# Neural-network predictions for known or invented materials

With ML-r2SCAN, we obtain for YbNb2In4CoP (No. 12) a Drude plasma frequency of 2.18 eV. Calculations on FeGa15Si16O48 (No. 157) with ML-r2SCAN yield an estimated E_gap of 1.12 eV. Calculations on Ba3Ti6Si10W2O41 (No. 15) (at 300 K) with ML-r2SCAN yield an isotopically pure κph of 2.60 W m-1 K-1. With ML-r2SCAN, we obtain for Be4SiP (No. 62) an estimated E_gap of 0.00 eV. Calculations on K0.5Ag0.5NbO3/Sr0.5Pb0.5TiO3 on CaHf0.5Sn0.5O3(001) with an ML model of a dielectric-dependent hybrid+SOC (remark: this method failed a lab check) yield a conduction band offset ΔEc (positive if lower in the first layer) of 0.54 eV. With ML-HSE06, we obtain for Ge14S86 glass (remark: a learned potential made the glass) an estimated energy gap excluding band tails of 3.23 eV. With ML-r2SCAN, we obtain for Ga12Sn3As8S6 (No. 11) a modulus of elasticity in shear of 26.0 GPa. Calculations on Mo alloyed with O (T = 450 K) with ML-r2SCAN yield a grain boundary segregation free energy of -2.68 eV.